Estimates, from a fitted model

# ML-estimated modulus of rigidity [GPa]; ML-estimated point of fusion [K]; ML-estimated Debye temperature [K]
Ca₀.₀₀₁₆Mg₀.₀₇₈₄Al₁.₉₉Zn₀.₇₄Fe₀.₁₈O₄ is 103 2010 754
InBr₃O₉ is 15.0 603 231
Zr₂Ru₂GaSb is 74 1870 326
Ba₀.₄₂Ni₄P₁₀.₂₁Sn₁.₇₉ is 63 1209 427
Sr₃Cu₆Sn₃Sb₈ is 24.1 1052 224
MgMo₂C is 91 1968 441
cubic CaCo₄Sn₂Sb₁₀ (Im-3, cubic) is 51 1107 283
VGe₂ is 107 1442 492